Rough figures, taken from calculations and perturbed at random

[approximate HSE06] Hf0.5Zr0.5O2 in hafnia's polar orthorhombic form, with Hf and Zr in alternate (001) planes, V_Hf-H_i complex (remark: the host may rearrange around v_Hf–H_i(+1); v_Hf(0) can rearrange into a lower defect; the host may rearrange around v_Hf(0); v_Hf can rearrange into a lower defect): reaction energy gain for v_Hf(0) + H_i(+1) → v_Hf–H_i(+1) = 1.14 eV
[approximate r2SCAN] HfO2 (P21/c), Ta migration by the interstitial mechanism, monoclinic, charge +2, unpaired electrons: 1: migration enthalpy (along [1 0 1]) = 3.3 eV
[approximate HSE06] zinc-blende SiGe (F-43m), nearest-neighbor pair of an extra, interstitial F atom and B in place of one Si atom, an ordered alloy (remark: B_Si–F_i(0) can rearrange into a lower defect; B_Si–F_i can rearrange into a lower defect): ε(0/-2) referenced to the valence band edge = 1.06 eV
[approximate HSE06] 4H-SiC (P63mc), arsenic substituting for silicon paired with oxygen at a carbon site: position of the +2/+1 level above the VBM = 0.59 eV
[approximate r2SCAN] SiO2 (P3221), Zr_int in charge state +2, α-quartz, unpaired electrons: 2: migration barrier (along [0 0 1]) = 0.7 eV
[approximate HSE06] diamond cubic Si (Fd-3m), Sb replacing a Si atom paired with a Cl interstitial (remark: Sb_Si–Cl_i(+2) is lower with its parts further apart): +2/0 level relative to the VBM = 0.34 eV
[approximate HSE06] monoclinic ZrO2 (P21/c), La_Zr-Mg_Zr pair (remark: the host may rearrange around La_Zr–Mg_Zr(-1)): fixed-charge binding energy for La_Zr(-1) + Mg_Zr(0) → La_Zr–Mg_Zr(-1) = 0.27 eV
[approximate HSE06] sapphire (Al2O3), C atom occupying an O site paired with N in place of one O atom: binding energy (Fermi level at the conduction band's bottom) = -0.07 eV
[approximate HSE06] wurtzite AlN, Zr substituting for Al immediately neighbouring substitutional Zr on the Al site: binding energy (positive if they attract) (Zr_Al(0) + Zr_Al(+1) → Zr_Al–Zr_Al(+1)) = 1.09 eV